Output of a DFT surrogate.

* Pb2UO5 (P-62m): ML-r2SCAN+rVV10 hole mass 1.45 m_e
* triclinic Ag4MgGe3P4H12I8Br4 (P1, No. 1): ML-HSE06 with spin-orbit coupling where it matters, averaged at 300 K, over all directions mean hole mass in HSE06 0.63 mₑ
* Sr2CaMn12O18 (P21): ML-r2SCAN+U hole mass 7.8 m_e
* Sr2Mg2SbAsO (I4mm): ML-r2SCAN+rVV10 hole mass 0.42 m_e